Within ML-DFT-r2SCAN, Be2NiRhP2 (P-6m2) is found to have an interband imaginary permittivity ε″ at 0.75 eV of 27.3. Within ML-DFT-r2SCAN, Sn2MgSrF12 (P-31m) is found to have an estimated smallest direct gap including spin–orbit coupling (SOC) of 6.17 eV. BiSr4AsO (I4mm) was studied in ML-r2SCAN and r2SCAN+rVV10, where its refractive index n equals 2.69. Within ML-DFT-r2SCAN, AuNi4Cu3Ga (P21) is found to have a DOS(E_F) (with SOC) of 0.588 per eV per atom. CaAg4Ge2Au (P21/c) was studied in ML-DFT-r2SCAN, where its R(550 nm) equals 55.7 %. B3SnSb (Cm) was studied in ML-DFT-r2SCAN, where its ħω_p,min equals 1.55 eV. Within ML-r2SCAN+rVV10, AuAsS (Pca21) is found to have a C33 of 154 GPa. Within ML-DFT-r2SCAN, ordered Ba0.4Sr0.4Ca0.2H2 (R-3m) is found to have an estimated direct gap E_g^dir of 2.72 eV. Within ML-DFT-r2SCAN, Sc2GeO2 (I4/mmm) is found to have a cohesive energy E_c including the spin-orbit interaction of 6.13 eV per atom. Within ML-r2SCAN+rVV10 with HSE06 band edges, I4/mmm Sr3Ti2O7(001) on Fm-3m MgO(100) is found to have an E_c(Sr3Ti2O7) - E_c(MgO) of -2.91 eV. Within ML-DFT-r2SCAN, ReS2O9Cl (P-1) is found to have an estimated volume deformation potential of the band gap a_V of 0.18 eV. In2GeS (I-42d) (for T = 300 K) was studied in ML-r2SCAN+rVV10, where its median v_g of heat-carrying phonons equals 1.96 km s⁻¹.